Machine-learning estimates, not calculations

Formula, Case, Method, Remark, (+2/0) charge transition level above the VBM [eV]
monoclinic hafnium oxide, Na_i-P_Hf complex, estimated HSE06, shallow levels aren't counted, 3.82